{"formula": "amorphous Si61Mg39 oxynitride with 39% N", "xc": "ML-r2SCAN with HSE06's shift", "remark": "a learned potential made the glass; this method failed a lab check", "estimated Tauc bandgap Eg [eV]": 5.07}
{"formula": "Hf₀.₇₂Ta₀.₁₆La₀.₁₂O₂.₀₂ glass", "xc": "ML-r2SCAN with HSE06's shift", "remark": "a learned potential made the glass; this method failed a lab check", "estimated Tauc bandgap Eg [eV]": 5.12}
{"formula": "La₀.₅₄Ti₀.₂Nb₀.₁₆Ge₀.₁O₁.₈₁ glass", "xc": "ML-r2SCAN with HSE06's shift", "remark": "a learned potential made the glass; this method failed a lab check", "estimated Tauc bandgap Eg [eV]": 4.66}
{"formula": "Bi₀.₅₁Ti₀.₄₂Hf₀.₀₇O₁.₇₅ glass", "xc": "ML-r2SCAN with HSE06's shift", "remark": "a learned potential made the glass; this method failed a lab check", "estimated Tauc bandgap Eg [eV]": 3.62}
{"formula": "Te₀.₆₈In₀.₁₆Se₀.₁Ge₀.₀₆ glass", "xc": "ML-r2SCAN with HSE06's shift", "remark": "a learned potential made the glass; this method failed a lab check", "estimated Tauc bandgap Eg [eV]": 0.69}
{"formula": "amorphous Sb35Ga16Te41Se8", "xc": "ML-r2SCAN with HSE06's shift", "remark": "a learned potential made the glass; this method failed a lab check", "estimated Tauc bandgap Eg [eV]": 0.67}
{"formula": "silicon hafnium oxynitride glass (Hf/(Si+Hf) = 0.41, N/(N+O) = 0.48)", "xc": "ML-r2SCAN with HSE06's shift", "remark": "a learned potential made the glass; this method failed a lab check", "estimated Tauc bandgap Eg [eV]": 4.00}
{"formula": "As₀.₅₇Te₀.₃Y₀.₁₃ glass", "xc": "ML-r2SCAN with HSE06's shift", "remark": "a learned potential made the glass; this method failed a lab check", "estimated Tauc bandgap Eg [eV]": 0.89}
{"formula": "Se₀.₄₅Sb₀.₃₄Ge₀.₂₁ glass", "xc": "ML-r2SCAN with HSE06's shift", "remark": "a learned potential made the glass; this method failed a lab check", "estimated Tauc bandgap Eg [eV]": 0.72}
{"formula": "Se₀.₆₉Te₀.₃₁ glass", "xc": "ML-r2SCAN with HSE06's shift", "remark": "a learned potential made the glass; this method failed a lab check", "estimated Tauc bandgap Eg [eV]": 0.87}
{"formula": "silicon aluminum oxynitride glass (Al/(Si+Al) = 0.33, N/(N+O) = 0.49)", "xc": "ML-r2SCAN with HSE06's shift", "remark": "a learned potential made the glass; this method failed a lab check", "estimated Tauc bandgap Eg [eV]": 5.18}
{"formula": "Zr₀.₆₉Pb₀.₃₁O₁.₆₉ glass", "xc": "ML-r2SCAN with HSE06's shift", "remark": "a learned potential made the glass; this method failed a lab check", "estimated Tauc bandgap Eg [eV]": 3.64}
{"formula": "amorphous Hf45Co25La20Si10 oxide", "xc": "ML-r2SCAN with HSE06's shift", "remark": "a learned potential made the glass; this method failed a lab check", "estimated Tauc bandgap Eg [eV]": 4.49}
{"formula": "Te₀.₃₆Se₀.₃₆Si₀.₂₈ glass", "xc": "ML-r2SCAN with HSE06's shift", "remark": "a learned potential made the glass; this method failed a lab check", "estimated Tauc bandgap Eg [eV]": 1.43}
{"formula": "non-crystalline Ge–Si–La–O (25.1 at.% Ge, 7.4 at.% Si, 1 at.% La and 66.5 at.% O)", "xc": "ML-r2SCAN with HSE06's shift", "remark": "a learned potential made the glass; this method failed a lab check", "estimated Tauc bandgap Eg [eV]": 5.13}
{"formula": "amorphous Ge28As36Sb12Te24", "xc": "ML-r2SCAN with HSE06's shift", "remark": "a learned potential made the glass; this method failed a lab check", "estimated Tauc bandgap Eg [eV]": 0.43}
{"formula": "Sc₀.₈₆Ta₀.₁₄O₁.₆₄ glass", "xc": "ML-r2SCAN with HSE06's shift", "remark": "a learned potential made the glass; this method failed a lab check", "estimated Tauc bandgap Eg [eV]": 5.14}
{"formula": "Te₀.₈₅Ga₀.₁Ge₀.₀₅ glass", "xc": "ML-r2SCAN with HSE06's shift", "remark": "a learned potential made the glass; this method failed a lab check", "estimated Tauc bandgap Eg [eV]": 0.59}
{"formula": "amorphous Sb18Te42Se40", "xc": "ML-r2SCAN with HSE06's shift", "remark": "a learned potential made the glass; this method failed a lab check", "estimated Tauc bandgap Eg [eV]": 0.73}
{"formula": "Ag₀.₃₄Se₀.₃As₀.₂₁Sn₀.₁₅ glass", "xc": "ML-r2SCAN with HSE06's shift", "remark": "a learned potential made the glass; this method failed a lab check", "estimated Tauc bandgap Eg [eV]": 0.60}
{"formula": "Al₀.₆₅Si₀.₁₉Ba₀.₀₉Sr₀.₀₇O₁.₅₂ glass", "xc": "ML-r2SCAN with HSE06's shift", "remark": "a learned potential made the glass; this method failed a lab check", "estimated Tauc bandgap Eg [eV]": 5.88}
{"formula": "amorphous Si83Hf17 oxide", "xc": "ML-r2SCAN with HSE06's shift", "remark": "a learned potential made the glass; this method failed a lab check", "estimated Tauc bandgap Eg [eV]": 6.50}
{"formula": "In₀.₄₇Ta₀.₂₇Al₀.₂₆O₁.₇₇ glass", "xc": "ML-r2SCAN with HSE06's shift", "remark": "a learned potential made the glass; this method failed a lab check", "estimated Tauc bandgap Eg [eV]": 3.91}
{"formula": "amorphous Hf41Ta32Al14Nb13 oxide", "xc": "ML-r2SCAN with HSE06's shift", "remark": "a learned potential made the glass; this method failed a lab check", "estimated Tauc bandgap Eg [eV]": 4.54}